Estimates, from a fitted model

Table. ML-estimated band gap [eV].
Ni₀.₉₂Mn₀.₀₈Cl₂, 3.3
Ca₂BaTeO₆, 4.2
KAg₂NbTe₄, 1.3
FeRh₂O₄, 1.7
PbO0.2Se0.8, 0.39
AgCoF₄, 2.4
AlTe₀.₂₁P₀.₇₉, 2.0
Ba₂LuVS₆, 0.9